# Machine-learning estimates for real and hypothetical materials (not first-principles results)

When Ga on Ge's site in Ge(SeO3)2 in P21/c is calculated with ML-HSE06 hybrid DFT (remark: further charges may be stable), the (-/0) thermodynamic transition level above the valence band edge is 0.7 eV. When the InN/AlGaN (87.5% Al) heterojunction, pseudomorphic on ZnO(0001) is calculated with ML-HSE06+SOC (remark: this method failed a lab check), the band offset CBM(Al$_{0.875}$Ga$_{0.125}$N) − CBM(InN) is 1.7 eV. When the AlGaAs (31.25% Al)/InGaAs (12.5% In) heterojunction, pseudomorphic on GaAs$_{0.8125}$Sb$_{0.1875}$(001) is calculated with ML-HSE06+SOC (remark: this method failed a lab check), the band offset CBM(In$_{0.125}$Ga$_{0.875}$As) − CBM(Al$_{0.3125}$Ga$_{0.6875}$As) is -0.4 eV. When triclinic C$_{24}$H$_{26}$CuO$_4$ in P$\bar{1}$ is calculated with ML-r2SCAN+rVV10, the m$_h$* is 17 m₀. We ran ML-r2SCAN meta-GGA on the Hf$_3$Mg/SiO$_2$ interface (remark: a learned potential made the glass; this method failed a lab check) and found that its EWF is 3.4 eV. We ran ML-r2SCAN+rVV10 on a (321)-oriented tetragonal Nb$_5$GeSb$_2$ surface in I4/mcm and found that its vacuum work function is 4.1 eV. When the largely disordered PbTa/ZrO$_2$ interface, with 7 interfacial O atoms per nm² is calculated with ML-r2SCAN meta-GGA (remark: a learned potential made the glass; this method failed a lab check), the EWF is 4.2 eV. When monoclinic K$_7$V$_2$Te$_9$Ir$_3$O$_{42}$ in Cc is calculated with ML-HSE06 with spin-orbit coupling where it matters, over all directions, the CBM effective mass is 6 m₀.